Surrogate-model predictions

formula; theory; remark; W_sep [J/m²]
P-3m1 HfTe2(0001) on Fm-3m ZrB12(111); ML-estimated r²SCAN+rVV10; -; 0.5
CdAs₂(100)/AgLaOS(001); ML-estimated r²SCAN+rVV10; -; 1.16
Sr₃SiO(100)/LiI(110); ML-estimated r²SCAN+rVV10; -; 0.56
ZrB₂(112̄0)/Sn(101); ML-estimated r²SCAN+rVV10; -; 2.48
Pnma BaCO3(001) on P-3m1 SrMg2N2(0001); ML-estimated r²SCAN+rVV10; -; 0.73
MnIr(112)/TaAs(001); ML-estimated r²SCAN+rVV10; -; 4.61
CaNb₂O₆(010)/BeSe(100); ML-estimated r²SCAN+rVV10; -; 1.56
LaRh(010)/Ca₂Si(001); ML-estimated r²SCAN+rVV10; this method failed a lab check: work of separation; 1.16
Fm-3m Au(100) on Fm-3m HgF2(111); ML-estimated r²SCAN+rVV10; this method failed a lab check: work of separation; 0.9
FeF₂(110)/CuNbO₃(110); ML-estimated r²SCAN+rVV10; -; 1.26
TaB(010)/CaWO₄(001); ML-estimated r²SCAN+rVV10; this method failed a lab check: work of separation; 2.11
ThO₂(110)/SrS(100); ML-estimated r²SCAN+rVV10; -; 0.58
P63/mmc TiSe(10-10) on P213 RuGe(100); ML-estimated r²SCAN+rVV10; this method failed a lab check: work of separation; 1.93
Fm-3m Ir(111) on Pnma Sr3SiO(010); ML-estimated r²SCAN+rVV10; this method failed a lab check: work of separation; 2.11
Sr₄P₂O(001)/K₂PdCl₄(001); ML-estimated r²SCAN+rVV10; -; 0.85
HfH₂(112)/ZrRh₃(100); ML-estimated r²SCAN+rVV10; -; 3.91
Gd₂BiO₂(001)/SrS(100); ML-estimated r²SCAN+rVV10; this method failed a lab check: work of separation; 0.91
Nb₄O₅(101)/CdBr₂(0001); ML-estimated r²SCAN+rVV10; this method failed a lab check: work of separation; 0.68
PtCoO₂(011̄2)/MgSiAs₂(101); ML-estimated r²SCAN+rVV10; this method failed a lab check: work of separation; 1.73
V₃B₄(001)/Rh(111); ML-estimated r²SCAN+rVV10; -; 5.47
V₂AlC(0001)/Lu₂O₃(100); ML-estimated r²SCAN+rVV10; this method failed a lab check: work of separation; 1.87
P42/mnm TaO2(100) on Pm-3m LaPd3(111); ML-estimated r²SCAN+rVV10; -; 1.7
Ta(111)/ZrRh₃(111); ML-estimated r²SCAN+rVV10; -; 4.63
MgS(100)/GeSe(100); ML-estimated r²SCAN+rVV10; -; 0.38
VP(101̄0)/TaB(010); ML-estimated r²SCAN+rVV10; -; 4.75
Cr₂AlC(101̄0)/MnO₂(100); ML-estimated r²SCAN+rVV10; this method failed a lab check: work of separation; 2.22
SrF₂(111)/SmSI(0001); ML-estimated r²SCAN+rVV10; -; 0.21
trigonal La₂O₃(011̄1)/Ga₂Te₅(100); ML-estimated r²SCAN+rVV10; -; 0.39
Zr₃GeO₈(001)/YN(100); ML-estimated r²SCAN+rVV10; -; 1.6
RuO₂(100)/V₃B₂(100); ML-estimated r²SCAN+rVV10; -; 5.69
Na(110)/RuAl(100); ML-estimated r²SCAN+rVV10; -; 1.76
I-42d CuAlTe2(103) on Fm-3m Li2Se(110); ML-estimated r²SCAN+rVV10; -; 0.33